Properties predicted by machine learning for materials that may not exist (not simulated directly)

AlN$_{5}$Si$_{3}$ [R3m]; ML-r²SCAN shifted to the HSE06 gap; real part of the refractive index for E ∥ c at 589 nm 2.01
BaMg$_{7}$Mo$_{8}$O$_{24}$ [P2]; ML-r²SCAN+U shifted to the HSE06 gap; real part of the refractive index for E ∥ c at 589 nm 2.40